Estimates, from a fitted model

Columns: ML-estimated total thermal conductivity [W/(m K)]; ML-estimated melting temperature [K]
Zn0.6Be0.4Se = 5.9, 1600